CuNiCoF6 (space group C2/c) | ML-r2SCAN+U | CBM effective mass 6.9 m0